Within ML-r2SCAN+rVV10 with HSE06 band edges, the Sr₂TiO₄(001)/Co(0001) interface is found to have a Schottky barrier Φ_n of 0.50 eV.
the 4H-type SiC(112̄0)/Ag(001) interface was studied in ML-r2SCAN+rVV10 with HSE06 band edges, where its Schottky barrier Φ_n equals 1.52 eV.
Within ML-r2SCAN+rVV10 with HSE06 band edges, the ZnO(101̄0)/Ta(110) interface is found to have a Schottky barrier Φ_n of -0.27 eV.
Within ML-r2SCAN+rVV10 with HSE06 band edges, Cd(0001) on ZnGa2O4(001) (spinel structure) is found to have a Schottky barrier Φ_n of 0.75 eV.
the Nb₂O₅(100)/TiN(001) interface was studied in ML-r2SCAN+rVV10 with HSE06 band edges, where its Schottky barrier Φ_n equals 0.38 eV.
Within ML-r2SCAN+rVV10 with HSE06 band edges, the ScPO₄(100)/Al₃Sc(111) interface is found to have a Schottky barrier Φ_n of 1.71 eV.
RuAl(110) on La2SiO5(−101) (X1 oxyorthosilicate structure) was studied in ML-r2SCAN+rVV10 with HSE06 band edges, where its Schottky barrier Φ_n equals 2.70 eV.
Zn(0001) on LiTaO3(10−10) (lithium niobate structure) was studied in ML-r2SCAN+rVV10 with HSE06 band edges, where its Schottky barrier Φ_n equals 0.93 eV.
the SrHfO₃(001)/RuAl(110) interface was studied in ML-r2SCAN+rVV10 with HSE06 band edges, where its Schottky barrier Φ_n equals 2.07 eV.
Au(001) on V2O5(001) (shcherbinaite structure) was studied in ML-r2SCAN+rVV10 with HSE06 band edges, where its Schottky barrier Φ_n equals 0.55 eV.
the MgWO₄(010)/Be(0001) interface was studied in ML-r2SCAN+rVV10 with HSE06 band edges, where its Schottky barrier Φ_n equals 1.02 eV.
the MgF₂(110)/Rh(111) interface was studied in ML-r2SCAN+rVV10 with HSE06 band edges, where its Schottky barrier Φ_n equals 3.31 eV.